Estimates for ideal, clean interfaces

RbHoS2(10-14) (R-3m) on magnesium chloride (0001) (P-3m1) by ML-predicted r²SCAN+rVV10 => work of separation 0.2 J/m²
niobium carbide (100) (Fm-3m) on RbLuSe2(11-20) (R-3m) by ML-predicted r²SCAN+rVV10 (remark: this method failed a lab check: work of separation) => work of separation 0.6 J/m²
praseodymium oxychloride (001) (P4/nmm) on cuprous chromite (1-102) (R-3m) by ML-predicted r²SCAN+rVV10 => work of separation 0.5 J/m²
BaO-ended cubic perovskite-type barium stannate (001)–thallium(0001) interface by ML-predicted r²SCAN+rVV10 (remark: this method failed a lab check: a work of adhesion's change between two substrates) => work of separation 0.6 J/m²
copper niobium selenide (110) (P-43m) on thallium hexachloroplatinate (110) (Fm-3m) by ML-predicted r²SCAN+rVV10 => work of separation 0.4 J/m²
xenon difluoride (101) (I4/mmm) on strontium sulfide (100) (Fm-3m) by ML-predicted r²SCAN+rVV10 => work of separation 0.6 J/m²
TbMg(110) (Pm-3m) on hafnium(10-10) (P63/mmc) by ML-predicted r²SCAN+rVV10 => work of separation 2.4 J/m²
lead zirconate (011) (Pbam) on manganese(II) fluoride (101) (P42/mnm) by ML-predicted r²SCAN+rVV10 => work of separation 0.9 J/m²
copper disulfide (100) (Pa-3) on molybdenum mononitride (10-10) (P63mc) by ML-predicted r²SCAN+rVV10 => work of separation 1.4 J/m²
LaRu2(110) (Fd-3m) on platinum(110) (Fm-3m) by ML-predicted r²SCAN+rVV10 => work of separation 5.1 J/m²
cobalt monosilicide (111) (P213) on HfRu(100) (Pm-3m) by ML-predicted r²SCAN+rVV10 => work of separation 5 J/m²
scandium dodecaboride (100) (Fm-3m) on PrCd(110) (Pm-3m) by ML-predicted r²SCAN+rVV10 => work of separation 2.8 J/m²
tantalum disilicide (10-11) (P6422) on LaMg3(100) (Fm-3m) by ML-predicted r²SCAN+rVV10 => work of separation 2.6 J/m²
niobium gallium carbide (0001) (P63/mmc) on Cu3Al(021) (Pmmn) by ML-predicted r²SCAN+rVV10 => work of separation 4 J/m²
strontium disulfide (001) (I4/mcm) on barium stannate (100) (Pm-3m) by ML-predicted r²SCAN+rVV10 => work of separation 0.9 J/m²
Co2MnGa(110) (Fm-3m) on copper gallium diselenide (110) (I-42d) by ML-predicted r²SCAN+rVV10 (remark: this method failed a lab check: work of separation) => work of separation 1.7 J/m²